orthorhombic NaAgI3Br3O16 (space group Pbcn) (temperature: 300) was studied in ML-r²SCAN, where its mean lattice thermal conductivity with one isotope of each element at 300 K by the Boltzmann equation in r2SCAN equals 0.79 W/(m K). Within ML-HSE06, rhombohedral KFe(CO3)2 (11-23) (space group R-3) (from the bulk band edges) is found to have an ionization potential of 7.54 eV. amorphous Ge72Al28 oxynitride with 35% N was studied in an ML model of a learned potential, where its density equals 3.71 g/cm³. Within ML-r²SCAN, NaLaC4O8 (space group Cmcm) is found to have a bulk modulus of 54 GPa. Within ML-r²SCAN, rhombohedral Sr3(PO4)F3 (space group R3) is found to have an electron effective mass of 0.54 m_e. Sn2YNiO6 (space group C2/m) was studied in ML-r2SCAN+U, where its hole mass equals 6.1 m_e. glassy Zn0.75Ca0.25O was studied in ML-r2SCAN with HSE06's shift (remark: a learned potential made the glass; this method failed a lab check), where its estimated Tauc gap equals 2.59 eV. cubic CaPt3O4 (space group Pm-3n) was studied in ML-r²SCAN, where its plasma frequency equals 1.81 eV.